Approximate values from a learned model for materials that may not exist (not first-principles results).

At the ML model of a learned potential level, glassy SiLaMgON (27.5 at.% Si, 8.6 at.% La, 3.1 at.% Mg, 40.1 at.% O and 20.7 at.% N) shows a volumetric mass density of 3.70 g/cc. At the ML model of a dielectric-dependent hybrid + spin-orbit coupling level, the interface of SrZrO₃ with KNbO₃, coherently strained to (001)-oriented K₀.₅Na₀.₅Nb₀.₅Sb₀.₅O₃ (remark: this method failed a lab check) shows a conduction band offset of KNbO₃ with respect to SrZrO₃ of -2.56 eV.